Estimates for ideal, clean interfaces

Formula; Theory; Remark; Result
MoSi2(001) (I4/mmm) on CoSi2(110) (Fm-3m); surrogate r2SCAN+rVV10; -; work of separation (WoS) 3 J/m2
BaTe3(100) (P-42_1m) on RbHoO2(10-14) (R-3m); surrogate r2SCAN+rVV10; -; work of separation (WoS) 0.4 J/m2
TiSi2(010) (Fddd) on ThNi2(10-10) (P6/mmm); surrogate r2SCAN+rVV10; -; work of separation (WoS) 4.7 J/m2
P6/mmm La10Si8O3(10-10) on P6/mmm SrPd5(0001); surrogate r2SCAN+rVV10; -; work of separation (WoS) 3.7 J/m2
LaCu2(0001) (P6/mmm) on SrCuAs(10-12) (P6_3/mmc); surrogate r2SCAN+rVV10; this method failed a lab check: work of separation; work of separation (WoS) 1.7 J/m2
Pm-3m Ni3Ge(100) on P2/c InTaO4(010); surrogate r2SCAN+rVV10; this method failed a lab check: work of separation; work of separation (WoS) 2.2 J/m2
I41/amd TaBO4(110) on C2/m Al2O3(100); surrogate r2SCAN+rVV10; -; work of separation (WoS) 0.9 J/m2
Fm-3m PtIn2(110) on Pm-3m RbCaF3(110); surrogate r2SCAN+rVV10; this method failed a lab check: work of separation; work of separation (WoS) 0.7 J/m2
LaPb3(110) (Pm-3m) on CuAl(11-2) (C2/m); surrogate r2SCAN+rVV10; -; work of separation (WoS) 1.8 J/m2
Ga2Se3(010) (Cc) on YScO3(100) (Pnma); surrogate r2SCAN+rVV10; -; work of separation (WoS) 1.1 J/m2
Fm-3m LaSe(100) on P63/mmc AuSn(0001); surrogate r2SCAN+rVV10; -; work of separation (WoS) 1.7 J/m2
Co(100) (Fm-3m) on Gd3NbO7(010) (Cmcm); surrogate r2SCAN+rVV10; this method failed a lab check: work of separation; work of separation (WoS) 1.1 J/m2
Pd2Ge(11-21) (P-62m) on Ta2C(01-11) (P-3m1); surrogate r2SCAN+rVV10; -; work of separation (WoS) 3.3 J/m2
Nb(110) on a monoclinic tungsten trioxide-type WO3(001) substrate; surrogate r2SCAN+rVV10; this method failed a lab check: a work of adhesion's change between two substrates; interfacial cleavage energy 2.7 J/m2
I41md NbP(101) on P63/mmc Tl(10-10); surrogate r2SCAN+rVV10; -; work of separation (WoS) 1.5 J/m2
TiAl3(101) (I4/mmm) on HfGeO4(001) (I4_1/a); surrogate r2SCAN+rVV10; this method failed a lab check: work of separation; work of separation (WoS) 2.2 J/m2
Ni(110) (Fm-3m) on ZnSiN2(010) (Pna2_1); surrogate r2SCAN+rVV10; this method failed a lab check: work of separation; work of separation (WoS) 2.5 J/m2
Ir(111) on a rhombohedral trifluoride-type AlF3(01−12) substrate; surrogate r2SCAN+rVV10; this method failed a lab check: a work of adhesion's change between two substrates; interfacial cleavage energy 0.3 J/m2
V2GaC(10-10) (P6_3/mmc) on KSmS2(10-14) (R-3m); surrogate r2SCAN+rVV10; this method failed a lab check: work of separation; work of separation (WoS) 0.7 J/m2
Li2Te(111) (Fm-3m) on PbTe(111) (Fm-3m); surrogate r2SCAN+rVV10; -; work of separation (WoS) 0.5 J/m2
PdGa(111) (P2_13) on Mo3Si(111) (Pm-3n); surrogate r2SCAN+rVV10; -; work of separation (WoS) 4.2 J/m2
YAg(111) (Pm-3m) on LaMg3(111) (Fm-3m); surrogate r2SCAN+rVV10; -; work of separation (WoS) 2.4 J/m2
PdTe(10-10) (P6_3/mmc) on PdGa(110) (P2_13); surrogate r2SCAN+rVV10; -; work of separation (WoS) 1.7 J/m2
La2BiO2(101) (I4/mmm) on SrZn2P2(0001) (P-3m1); surrogate r2SCAN+rVV10; this method failed a lab check: work of separation; work of separation (WoS) 0.9 J/m2
Fd-3m ScNi2(110) on I4/mmm In(001); surrogate r2SCAN+rVV10; -; work of separation (WoS) 2.9 J/m2
Hf2Si(001) (I4/mcm) on ZrW2(111) (Fd-3m); surrogate r2SCAN+rVV10; -; work of separation (WoS) 4.7 J/m2
SrGa4(112) (I4/mmm) on TlBr(100) (Pm-3m); surrogate r2SCAN+rVV10; this method failed a lab check: work of separation; work of separation (WoS) 0.4 J/m2
HfN(100) (Fm-3m) on Ni2B(101) (I4/mcm); surrogate r2SCAN+rVV10; -; work of separation (WoS) 3.6 J/m2
Be(0001) on a Ga2O3(010) (β-gallia type) substrate; surrogate r2SCAN+rVV10; this method failed a lab check: a work of adhesion's change between two substrates; interfacial cleavage energy 2.3 J/m2
Sb(01-15) (R-3m) on TiGe2(010) (Fddd); surrogate r2SCAN+rVV10; -; work of separation (WoS) 1.1 J/m2
BeSiN2(010) (Pna2_1) on BaGeF6(01-12) (R-3m); surrogate r2SCAN+rVV10; -; work of separation (WoS) 1.3 J/m2
ZrO2(100) (P4_2/nmc) on AlO2H(100) (Pnma); surrogate r2SCAN+rVV10; -; work of separation (WoS) 1 J/m2